Estimates, from a fitted model

For each compound: ML-estimated enthalpy of formation [eV/atom]; ML-estimated thermal conductivity [W/(m K)]
Be2GeS4 = -0.89 7.1
TiMn3Fe2Ru3O16 = -1.77 3.8
indium trichloride = -1.40 1.7
HfFe (Pm-3m) = -0.29 60